{"compound": "Cd7ZnTe8", "space_group": "F-43m", "system": "As on Te's site", "method": "an ML model of the study of a defect (r2SCAN+rVV10, against HSE06's band edges)", "remark": "further charges may be stable", "defect formation energy E_f (EF at midgap, most favorable chemical potentials) [eV]": 0.44}